Estimated by a model fitted to DFT

An interstitial manganese atom neighboring gallium on the oxygen site in monoclinic InGaZnO4 [P2/m] (alloy in an ordered configuration) was studied in ML-hybrid DFT (HSE06), where its binding energy (positive if they attract) (between neutral defects) equals 1.8 eV. An interstitial chromium atom neighboring a carbon interstitial in 4H-SiC [P63mc] was studied in ML-estimated hybrid DFT (HSE06), where its binding energy (positive if they attract) (Fermi level at the valence band's top) equals -0.31 eV. Nb on Hf's site next to interstitial Cr in monoclinic HfO2 [P21/c] was studied in ML-hybrid DFT (HSE06), where its binding energy (positive if they attract) (Nb_Hf(-1) + Cr_i(-1) → Nb_Hf–Cr_i(-2)) equals 0.26 eV. Silicon incorporated on the nitrogen sublattice neighboring hafnium incorporated on the aluminum sublattice in AlN was studied in ML-predicted hybrid DFT (HSE06), where its binding energy (positive if they attract) (between neutral defects) equals 3.34 eV. An interstitial sodium atom neighboring strontium incorporated on the gallium sublattice in GaN was studied in ML-hybrid DFT (HSE06), where its binding energy (positive if they attract) (Sr_Ga(-1) + Na_i(+1) → Sr_Ga–Na_i(0)) equals 0.65 eV. Within surrogate hybrid DFT (HSE06), germanium incorporated on the silicon sublattice neighboring beryllium incorporated on the silicon sublattice in α-quartz SiO2 is found to have a binding energy (positive if they attract) (Be_Si(-2) + Ge_Si(0) → Be_Si–Ge_Si(-2)) of 0.14 eV. Titanium incorporated on the zirconium sublattice neighboring calcium incorporated on the hafnium sublattice in monoclinic ordered Hf0.5Zr0.5O2 [Pc] (alloy in an ordered configuration) was studied in ML-predicted hybrid DFT (HSE06), where its binding energy (positive if they attract) (Ca_Hf(-2) + Ti_Zr(0) → Ca_Hf–Ti_Zr(-2)) equals 0.23 eV. Within surrogate hybrid DFT (HSE06), a gallium monovacancy neighboring scandium incorporated on the gallium sublattice in GaAs is found to have a binding energy (positive if they attract) (Sc_Ga(0) + v_Ga(-3) → Sc_Ga–v_Ga(-3)) of 0.14 eV.